At the ML-r²SCAN level, tetragonal InY6SiSbO16 [No. 102] shows a predicted least direct gap slope with log volume of -2.82 eV.
At the ML-r2SCAN+rVV10 level, monoclinic Y3La2P4Se [No. 6] shows an elastic constant (C66) of 52.9 GPa.
According to ML-DD-RSH-CAM, cobalt substituting for copper (CoCu) in trigonal Cu2SrGeS4 [No. 152] (remark: further charges may be stable) has a transition level below conduction band (0/-1) of 0.32 eV.
At the ML-r2SCAN+rVV10 level, tetragonal Ni15FeLa16Sb32 [No. 121] shows a net moment of 0.001 μB/atom.
According to ML-r2SCAN shifted to the HSE06 gap, Lu2SnO4 [C2/m] has a predicted onset above band gap of 0.374 eV.
According to ML-r2SCAN+rVV10, orthorhombic SnMgO [No. 47] has a cohesive energy of 4.46 eV/atom.
At the ML-r2SCAN+rVV10 level, rhombohedral PrTlTe2 [No. 166] (at 300 K) shows an isochoric heat capacity of 1.12 MJ/(m³ K).
According to ML-r²SCAN, Zn6Fe3NiIr10 [I4mm] has a least unscreened plasma energy over polarisations of 3.35 eV.